Neural-network predictions for known or invented materials (not first-principles results):

a-Ta0.8Si0.2O2.4 gate dielectric on 4H-SiC | ML-r2SCAN with hybrid band edges (remark: a learned potential made the glass; this method failed a lab check) | conduction band lineup (insulator measured from the semiconductor): 0.51 eV
a-In0.8Ta0.2O1.7 gate dielectric on Ge | ML-r2SCAN with hybrid band edges (remark: a learned potential made the glass; this method failed a lab check) | conduction band lineup (insulator measured from the semiconductor): -0.07 eV
a-AlDyO3 gate dielectric on InAlAs2 | ML-r2SCAN with hybrid band edges (remark: a learned potential made the glass; this method failed a lab check; 4f levels left out) | conduction band lineup (insulator measured from the semiconductor): 1.89 eV
amorphous La0.6Hf0.4O1.7 on Ge | ML-r2SCAN with hybrid band edges (remark: a learned potential made the glass; this method failed a lab check) | conduction band lineup (insulator measured from the semiconductor): 2.85 eV
a-Dy0.8Si0.2O1.6 gate dielectric on 4H-SiC | ML-r2SCAN with hybrid band edges (remark: a learned potential made the glass; this method failed a lab check; 4f levels left out) | conduction band lineup (insulator measured from the semiconductor): 0.64 eV
amorphous In0.7Zn0.3O1.35 on GaN | ML-r2SCAN with hybrid band edges (remark: a learned potential made the glass; this method failed a lab check) | conduction band lineup (insulator measured from the semiconductor): -1.61 eV
a-TaO1.82N0.45 gate dielectric on GaN | ML-r2SCAN with hybrid band edges (remark: a learned potential made the glass; this method failed a lab check) | conduction band lineup (insulator measured from the semiconductor): 0.81 eV
a-Zn0.9Zr0.1O1.1 gate dielectric on GaN | ML-r2SCAN with hybrid band edges (remark: a learned potential made the glass; this method failed a lab check) | conduction band lineup (insulator measured from the semiconductor): -0.43 eV
a-La0.8Zr0.2O1.6 gate dielectric on 1L-MoS2 | ML-r2SCAN with hybrid band edges (remark: a learned potential made the glass; this method failed a lab check) | conduction band lineup (insulator measured from the semiconductor): 3.67 eV
a-Al2Ba2O5 gate dielectric on Si | ML-r2SCAN with hybrid band edges (remark: a learned potential made the glass; this method failed a lab check) | conduction band lineup (insulator measured from the semiconductor): 1.58 eV
amorphous Y0.6Ca0.4O1.46Ge0.16 on 3C-SiC | ML-r2SCAN with hybrid band edges (remark: a learned potential made the glass; this method failed a lab check) | conduction band lineup (insulator measured from the semiconductor): 2.43 eV
a-Hf0.8Ti0.2O2 gate dielectric on 1L-MoS2 | ML-r2SCAN with hybrid band edges (remark: a learned potential made the glass; this method failed a lab check) | conduction band lineup (insulator measured from the semiconductor): 1.71 eV
amorphous ErTaO4 on Si | ML-r2SCAN with hybrid band edges (remark: a learned potential made the glass; this method failed a lab check; 4f levels left out) | conduction band lineup (insulator measured from the semiconductor): 1.14 eV
a-Ca0.7Pb0.3O1.3 gate dielectric on GaN | ML-r2SCAN with hybrid band edges (remark: a learned potential made the glass; this method failed a lab check) | conduction band lineup (insulator measured from the semiconductor): 0.43 eV
a-Hf0.9P0.1O2.05 gate dielectric on InAs | ML-r2SCAN with hybrid band edges (remark: a learned potential made the glass; this method failed a lab check) | conduction band lineup (insulator measured from the semiconductor): 3.62 eV
a-Y0.7Sc0.3Se1.5 gate dielectric on GaN | ML-r2SCAN with hybrid band edges (remark: a learned potential made the glass; this method failed a lab check) | conduction band lineup (insulator measured from the semiconductor): 0.99 eV
a-La0.7Ba0.3O1.35 gate dielectric on 4H-SiC | ML-r2SCAN with hybrid band edges (remark: a learned potential made the glass; this method failed a lab check) | conduction band lineup (insulator measured from the semiconductor): -0.20 eV
amorphous DyYO3 on GaN | ML-r2SCAN with hybrid band edges (remark: a learned potential made the glass; this method failed a lab check; 4f levels left out) | conduction band lineup (insulator measured from the semiconductor): 1.30 eV
a-B0.7Sc0.3O0.91N0.39 gate dielectric on 3C-SiC | ML-r2SCAN with hybrid band edges (remark: a learned potential made the glass; this method failed a lab check) | conduction band lineup (insulator measured from the semiconductor): 3.03 eV
a-In0.7Lu0.3O0.91N0.39 gate dielectric on 4H-SiC | ML-r2SCAN with hybrid band edges (remark: a learned potential made the glass; this method failed a lab check) | conduction band lineup (insulator measured from the semiconductor): -1.85 eV
a-Al0.5Si0.5N1.17 gate dielectric on InGaAs2 | ML-r2SCAN with hybrid band edges (remark: a learned potential made the glass; this method failed a lab check) | conduction band lineup (insulator measured from the semiconductor): 2.40 eV
a-Zr0.9Si0.1O1.22N0.52 gate dielectric on GaN | ML-r2SCAN with hybrid band edges (remark: a learned potential made the glass; this method failed a lab check) | conduction band lineup (insulator measured from the semiconductor): 0.82 eV
a-Al0.8Y0.2O1.29N0.14 gate dielectric on GaN | ML-r2SCAN with hybrid band edges (remark: a learned potential made the glass; this method failed a lab check) | conduction band lineup (insulator measured from the semiconductor): 2.09 eV
a-Ga0.9Hf0.1O1.13N0.28 gate dielectric on 1L-MoSe2 | ML-r2SCAN with hybrid band edges (remark: a learned potential made the glass; this method failed a lab check) | conduction band lineup (insulator measured from the semiconductor): 0.02 eV
amorphous N2O5 on Ge | ML-r2SCAN with hybrid band edges (remark: a learned potential made the glass; this method failed a lab check) | conduction band lineup (insulator measured from the semiconductor): 2.83 eV
a-Zr0.8Mg0.2O1.1N0.47 gate dielectric on Si | ML-r2SCAN with hybrid band edges (remark: a learned potential made the glass; this method failed a lab check) | conduction band lineup (insulator measured from the semiconductor): 0.79 eV
a-Hf0.7Ga0.3O1.59N0.18 gate dielectric on 4H-SiC | ML-r2SCAN with hybrid band edges (remark: a learned potential made the glass; this method failed a lab check) | conduction band lineup (insulator measured from the semiconductor): 0.51 eV
amorphous Al0.5Sr0.5O0.76N0.33 on 3C-SiC | ML-r2SCAN with hybrid band edges (remark: a learned potential made the glass; this method failed a lab check) | conduction band lineup (insulator measured from the semiconductor): 1.77 eV
a-Nb2O5 gate dielectric on 4H-SiC | ML-r2SCAN with hybrid band edges (remark: a learned potential made the glass; this method failed a lab check) | conduction band lineup (insulator measured from the semiconductor): -0.19 eV
a-Ba0.6Ta0.4O1.6 gate dielectric on SiGe3 | ML-r2SCAN with hybrid band edges (remark: a learned potential made the glass; this method failed a lab check) | conduction band lineup (insulator measured from the semiconductor): 2.18 eV
amorphous Ho0.6Ge0.4O1.7 on GaN | ML-r2SCAN with hybrid band edges (remark: a learned potential made the glass; this method failed a lab check; 4f levels left out) | conduction band lineup (insulator measured from the semiconductor): 1.41 eV
a-Si0.8Ba0.2O1.8 gate dielectric on 4H-SiC | ML-r2SCAN with hybrid band edges (remark: a learned potential made the glass; this method failed a lab check) | conduction band lineup (insulator measured from the semiconductor): 2.33 eV